Q: What does ML-r2SCAN+rVV10 give for P4/mmm CoPt(100) on P41212 TeO2(110) (remark: this method failed a lab check)?
A: The work of separation is 1.7 J/m².

Task: estimate the ML-r2SCAN+rVV10 with HSE06 band edges result for the NaCl (100)/Y<sub>2</sub>O<sub>3</sub> (110) heterojunction.
Answer: valence offset (film less substrate) -1.0 eV

Q: What does ML-r2SCAN meta-GGA give for crystalline Ti<sub>3</sub>MoN<sub>4</sub>/amorphous HfSiO<sub>4</sub>, interfacial oxygen 2 nm⁻² (remark: a learned potential made the glass; this method failed a lab check)?
A: The effective work function is 4.8 eV.

Q: What does ML-r2SCAN meta-GGA give for glassy Al-La-Si-O (cation ratio Al:La:Si = 75:15:10) (remark: a learned potential made the glass)?
A: The formation energy is -3.2 eV/atom.